Machine-learning estimates, not calculations

o-HfO2 [#29], copper-phosphorus pair (Cu_i–P_Hf) / surrogate DFT-HSE06 / binding energy (positive if they attract) (P_Hf(+1) + Cu_i(+3) → P_Hf–Cu_i(+4)): 0.75 eV
hexagonal GaN, lithium-sodium pair (Li_i–Na_Ga) / ML-estimated DFT-HSE06 / binding energy (positive if they attract) (Na_Ga(0) + Li_i(+1) → Na_Ga–Li_i(+1)): 0.55 eV
4H-SiC, silicon-germanium pair (SiC–GeC) / estimated DFT-HSE06 / binding energy (positive if they attract) (Ge_C(+1) + Si_C(+1) → Ge_C–Si_C(+2)): 0.75 eV
quartz (SiO2) [#154], potassium-potassium pair (K_i–K_i) / ML-DFT-HSE06 / binding energy (positive if they attract) (Fermi level at mid-gap): -0.95 eV
HfZrO4 [#7], rhenium-germanium pair (ReHf–GeHf), alloy in an ordered configuration / ML-DFT-HSE06 / binding energy (positive if they attract) (Ge_Hf(0) + Re_Hf(+2) → Ge_Hf–Re_Hf(+2)): 0.32 eV
diamond-cubic Ge [#227], zinc-carbon pair (ZnGe–CGe) / surrogate DFT-HSE06 / binding energy (positive if they attract) (C_Ge(0) + Zn_Ge(-2) → C_Ge–Zn_Ge(-2)): 0.4 eV